Output of a DFT surrogate (not calculations).

When monoclinic HfTe3 (001) with an antifluorite Li2O (111) overlayer, lattice match 2 is calculated with ML-r2SCAN+rVV10 (remark: this method failed a lab check), the work of separation is 0.31 J m⁻².
We ran ML-DFT-r2SCAN on NiScAs (space group P6_3mc) and found that its E_f is -1.08 eV/atom.
We ran ML-r2SCAN on a learned potential's paths on Ru migration by the interstitial mechanism in RuB (space group P213) (path: the easiest) and found that its migration energy barrier is 0.56 eV.
When In2V4O9 (space group Cm) is calculated with ML-r2SCAN+U, the estimated Eg is 0.80 eV.